Estimates for ideal, clean interfaces

estimated r2SCAN+rVV10 run on tetragonal W2B(001) on top of tetragonal Sr2TiO4(001) (remark: this method failed a lab check: work of separation) finished: separation work = 1.4 J m⁻²
estimated r2SCAN+rVV10 run on hexagonal TiB2(0001) on top of cubic VH2(111) finished: separation work = 4.8 J m⁻²
estimated r2SCAN+rVV10 run on hexagonal CuS(0001) on top of orthorhombic Sr3P4(010) (remark: this method failed a lab check: work of separation) finished: separation work = 1.1 J m⁻²
estimated r2SCAN+rVV10 run on Fm-3m Ca(110) on Pm-3m VIr3(110) finished: separation work = 3.6 J m⁻²
estimated r2SCAN+rVV10 run on interface between La(001) and HfO2(101) (tetragonal zirconia type) (remark: this method failed a lab check: a work of adhesion's change between two substrates) finished: ideal work of separation (W_sep) = 1.4 J m⁻²
estimated r2SCAN+rVV10 run on InSe(0001) [P-6m2] on top of orthorhombic SrZnO2(001) finished: separation work = 0.4 J m⁻²
estimated r2SCAN+rVV10 run on tetragonal Ta2Ni(110) on top of rhombohedral Y6WO12(11-20) (remark: this method failed a lab check: work of separation) finished: separation work = 2.3 J m⁻²
estimated r2SCAN+rVV10 run on F-43m ScNiSb(110) on C2/m BaBiO3(111) finished: separation work = 3 J m⁻²